compound & symmetry & method & interband ε2 at 0.75 eV \\
\hline
Ca-Fe-Ir compound Ca2Fe3Ir & No. 166 & ML-r²SCAN & 47.8 \\
Ba-Ni-Zn-Ga compound BaNiZnGa2 & No. 123 & ML-r²SCAN & 18.1 \\